Values estimated by a neural network for real and hypothetical materials (not simulated directly).

| Compound | Space group | Case | Method | ΔH_sol (elemental solute reference) [eV] |
|---|---|---|---|---|
| fcc Ag | - | dilute limit of Fe doping | ML-r²SCAN | 1.23 |
| Ir | Fm-3m, cubic | dilute limit of Zr doping | ML-r²SCAN | -2.32 |
| Ge | P6_3/mmc, hexagonal | dilute limit of Zn doping | ML-r²SCAN | 0.65 |
| bcc Nb | - | dilute limit of Ru doping | ML-r²SCAN | -1.14 |